{"compound": "RuAl(110)/LiCl(110) stack", "method": "ML-r²SCAN+rVV10 with HSE06 band edges", "electron barrier [eV]": 3.60}
{"compound": "Y(0001) on Sr2TiO4(001) (K2NiF4 structure)", "method": "ML-r²SCAN+rVV10 with HSE06 band edges", "electron barrier [eV]": -0.22}
{"compound": "Ce(001)/LiYF4(112) stack", "method": "ML-r²SCAN+rVV10 with HSE06 band edges", "electron barrier [eV]": 2.67}
{"compound": "W(110) on GaN(11−20) (wurtzite structure)", "method": "ML-r²SCAN+rVV10 with HSE06 band edges", "electron barrier [eV]": 0.98}
{"compound": "Au(111)/Li2SiO3(100) stack", "method": "ML-r²SCAN+rVV10 with HSE06 band edges", "electron barrier [eV]": 4.54}
{"compound": "In(101)/YAlO3(100) stack", "method": "ML-r²SCAN+rVV10 with HSE06 band edges", "electron barrier [eV]": 2.94}
{"compound": "Ni(111) on Ga2O3(0001) (corundum structure)", "method": "ML-r²SCAN+rVV10 with HSE06 band edges", "electron barrier [eV]": 1.94}
{"compound": "Tl(0001) on Nb2O5(111) (B-type pentoxide structure)", "method": "ML-r²SCAN+rVV10 with HSE06 band edges", "electron barrier [eV]": 0.50}